Machine-learning estimates, not calculations

{"compound": "Na (110) bonded to lithium niobate-structured LiNbO₃ (112̄0)", "method": "estimated r2SCAN+rVV10", "remark": "this method failed a lab check: a work of adhesion's change between two substrates", "W_sep [J m-2]": 0.99}
{"compound": "NdPt₂ (110) (Fd3̄m) on top of SrSn (111) (Cmcm)", "method": "estimated r2SCAN+rVV10", "W_sep [J m-2]": 2.05}
{"compound": "P63/m Nb3Se4(10-10) on Fm-3m Ag(100)", "method": "estimated r2SCAN+rVV10", "W_sep [J m-2]": 1.24}
{"compound": "Mo₃Te₄ (101̄1) (R3̄) on top of Mo₃Ga (100) (Pm3̄n)", "method": "estimated r2SCAN+rVV10", "W_sep [J m-2]": 2.48}
{"compound": "Y₂BiO₂ (001) (I4/mmm) on top of TbHg (111) (Pm3̄m)", "method": "estimated r2SCAN+rVV10", "W_sep [J m-2]": 2.19}
{"compound": "TiSi₂ (001) (Cmcm) on top of YbIn (110) (Pm3̄m)", "method": "estimated r2SCAN+rVV10", "W_sep [J m-2]": 1.98}
{"compound": "Na (110) bonded to molybdite-structured MoO₃ (100)", "method": "estimated r2SCAN+rVV10", "remark": "this method failed a lab check: a work of adhesion's change between two substrates", "W_sep [J m-2]": 2.26}
{"compound": "ScGe₂ (010) (Cmcm) on top of Zr₂Se (100) (Pnnm)", "method": "estimated r2SCAN+rVV10", "W_sep [J m-2]": 2.08}
{"compound": "Na₂Se (110) (Fm3̄m) on top of TiNiSn (110) (F4̄3m)", "method": "estimated r2SCAN+rVV10", "W_sep [J m-2]": 1.09}
{"compound": "LaCd (110) (Pm3̄m) on top of VRh₃ (100) (Pm3̄m)", "method": "estimated r2SCAN+rVV10", "W_sep [J m-2]": 3.51}
{"compound": "PdCoO₂ (011̄2) (R3̄m) on top of HfGe₂ (021) (Cmcm)", "method": "estimated r2SCAN+rVV10", "W_sep [J m-2]": 1.75}
{"compound": "CdF₂ (111) (Fm3̄m) on top of AgCuS (001) (Cmcm)", "method": "estimated r2SCAN+rVV10", "W_sep [J m-2]": 0.84}
{"compound": "SrZrO₃ (110) (Pm3̄m) on top of CdS (112̄0) (P6₃mc)", "method": "estimated r2SCAN+rVV10", "W_sep [J m-2]": 0.69}
{"compound": "P21/m Pt6Si5(001) on Pm-3m LaB6(111)", "method": "estimated r2SCAN+rVV10", "W_sep [J m-2]": 2.33}
{"compound": "Pm-3m PdCu3(110) on P63/mmc Ti(10-11)", "method": "estimated r2SCAN+rVV10", "W_sep [J m-2]": 4.53}
{"compound": "Cr(110) on BiOCl(001) (matlockite structure)", "method": "estimated r2SCAN+rVV10", "remark": "this method failed a lab check: a work of adhesion's change between two substrates", "W_sep [J m-2]": 1.22}